Estimates for ideal, clean interfaces

formula & functional & remark & work of separation [J/m²] \\
\hline
Cmcm zirconium monosilicide (010) on top of P$\bar{3}$1m calcium metaantimonate (10$\bar{1}$2) & ML-r2SCAN+rVV10 & this method failed a lab check: work of separation & 1.65 \\
Cmcm thallium iodide (001) on top of P6$_{3}$mc cadmium sulfide (10$\bar{1}$0) & ML-r2SCAN+rVV10 & - & 0.48 \\
I4/mmm bismuth oxyselenide (103) on top of R$\bar{3}$m potassium lutetium sulfide (10$\bar{1}$4) & ML-r2SCAN+rVV10 & - & 1.02 \\
Fd-3m Pd13Te3(100) on P42/mnm IrO2(110) & ML-r2SCAN+rVV10 & - & 2.38 \\
Pm$\bar{3}$m barium stannate (110) on top of F$\bar{4}$3m niobium iron antimonide (100) & ML-r2SCAN+rVV10 & - & 2.42 \\
Pbcn FeAl$_{3}$Si$_{2}$(001) on top of Fm$\bar{3}$m cesium hexafluorogermanate (110) & ML-r2SCAN+rVV10 & this method failed a lab check: work of separation & 0.55 \\
Im$\bar{3}$m vanadium(110) on top of Pm$\bar{3}$m ZrRh$_{3}$(111) & ML-r2SCAN+rVV10 & - & 5.72 \\
Fd$\bar{3}$m silicon(111) on top of F$\bar{4}$3m beryllium sulfide (110) & ML-r2SCAN+rVV10 & - & 0.98 \\
I4$_{1}$md niobium arsenide (001) on top of Pm$\bar{3}$m ZrRu(100) & ML-r2SCAN+rVV10 & - & 4.72 \\
I4$_{1}$md tantalum phosphide (001) on top of Pm$\bar{3}$m Ti$_{3}$AlC(110) & ML-r2SCAN+rVV10 & - & 4.91 \\
P6$_{3}$/mmc beryllium(0001) on top of Fm$\bar{3}$m lithium sulfide (110) & ML-r2SCAN+rVV10 & this method failed a lab check: work of separation & 0.7 \\
P$\bar{3}$m1 titanium diselenide (0001) on top of P4/nmm HfSiS(001) & ML-r2SCAN+rVV10 & - & 0.34 \\